Estimated by a model fitted to DFT

Compound & Method & Remark & Reversible work per unit area to separate the interface into two free surfaces [J/m2] \\
\hline
Ni(111) on B-ended ScB2(0001) (aluminium diboride structure) & ML-predicted r2SCAN+rVV10 & this method has passed no lab check, and failed one on pairs that react & 5.41 \\